Approximate values: calculated results with some random noise added.

Question: For the (V_Si–F_C) defect complex in 4H-SiC (#186) (remark: v_Si(-4) may not be converged; v_Si can rearrange into a lower defect), what is the binding energy of the complex (Fermi energy at the conduction band edge, energy cost of separating the pair) in approximate HSE06? Answer: 3.83 eV.
For reference, the approximate HSE06 binding energy of the complex (Fermi energy at the conduction band edge, energy cost of separating the pair) for Mg on Si's site next to interstitial H in 4H-SiC (P63mc) is -0.1 eV.
Modelling the (H_i–Ta_Zr) defect complex in monoclinic ZrO2 with approximate r2SCAN, one finds that the binding energy of the complex (Ta_Zr[0] + H_i[-] -> (Ta_Zr–H_i)[-], energy cost of separating the pair) is 0.12 eV.
According to approximate HSE06, the binding energy of the complex (Fermi energy at the valence band edge, energy cost of separating the pair) for the (Na_i–Al_Si) defect complex in diamond cubic Si (#227) equals about 0.4 eV.
For the (H_i–C_i) defect complex in 4H-SiC, we find the approximate HSE06 binding energy of the complex (Fermi energy at the valence band edge, energy cost of separating the pair) to be about 0.17 eV.
Using approximate r2SCAN, we find that the binding energy of the complex (F_O[+] + Si_Y[2+] -> (F_O–Si_Y)[3+], energy cost of separating the pair) for the (Si_Y–F_O) defect complex in cubic Y2O3 (#206) is 0.2 eV.
[approximate HSE06] The binding energy of the complex (C_O[0] + Sr_Hf[2-] -> (C_O–Sr_Hf)[2-], energy cost of separating the pair) for the (Sr_Hf–C_O) defect complex in HfO2 (#29) is 0.20 eV.
Property: binding energy of the complex (N_O[+] + H_i[+] -> (N_O–H_i)[2+], energy cost of separating the pair); system: N on O's site next to interstitial H in beta-Ga2O3 (C2/m); approximate PBE0 value: -0.8 eV.
If approximate PBE0 is used for the (O_N–B_N) defect complex in h-BN (#194), the resulting binding energy of the complex (B_N[0] + O_N[+] -> (B_N–O_N)[+], energy cost of separating the pair) is about 0.2 eV.
Next is the (O_i–O_N) defect complex in β-Si3N4, where approximate HSE06 puts the binding energy of the complex (O_N[+] + O_i[-] -> (O_N–O_i)[0], energy cost of separating the pair) at 2.25 eV.
Density functional theory with approximate HSE06 puts the binding energy of the complex (B_Si[-] + Ga_Si[-] -> (B_Si–Ga_Si)[2-], energy cost of separating the pair) for the (Ga_Si–B_Si) defect complex in 4H-SiC (#186) at about -0.8 eV.
Modelling the (V_Hf–Si_Hf) defect complex in zircon-type HfSiO4 (remark: the host may rearrange around Si_Hf–v_Hf(+2); the host may rearrange around v_Hf(+2)) with approximate PBE0, one finds that the binding energy of the complex (Si_Hf[0] + V_Hf[2+] -> (Si_Hf–V_Hf)[2+], energy cost of separating the pair) is about 1.2 eV.
Entry for the (Si_In–Be_In) defect complex in zinc-blende InP: approximate HSE06 binding energy of the complex (Fermi energy at the conduction band edge, energy cost of separating the pair) = about 0.1 eV.
The entry for the (V_S–Nb_Mo) defect complex in molybdenite (MoS2) (#194) records the approximate HSE06 binding energy of the complex (Fermi energy at the conduction band edge, energy cost of separating the pair) as about -0.3 eV.
Approximate PBE0 predicts the binding energy of the complex (Ag_Zn[0] + Sn_Zn[2+] -> (Ag_Zn–Sn_Zn)[2+], energy cost of separating the pair) for the (Sn_Zn–Ag_Zn) defect complex in B4 ZnO to be 0.10 eV.
